Surrogate-model predictions

crystal; space group; system; method; result
CdTe; -; tellurium-site fluorine next to tellurium-site fluorine; ML-estimated HSE06 hybrid DFT; E_b (energy cost of separating the pair) for Fermi level at the conduction band minimum 0.74 eV
2H-MoS2; P63/mmc; Zr on Mo's site next to a vacancy of Mo; ML-predicted HSE06 hybrid DFT; E_b (energy cost of separating the pair) for Zr_Mo²⁻ + V_Mo⁰ + h⁺ -> (Zr_Mo-V_Mo)⁻ 1.08 eV